orthorhombic Cd$_{8}$Te$_{3}$Se$_{3}$S$_{2}$ (Pmn2$_{1}$)
functional: ML-HSE06
predicted least direct gap with spin-orbit coupling: 1.25 eV

cubic LaIn$_{7}$As$_{2}$P$_{6}$ (F$\bar{4}$3m), calculated at 300 K
functional: ML-r2SCAN+rVV10
frequency below which heat is carried (50%): 41.0 cm-1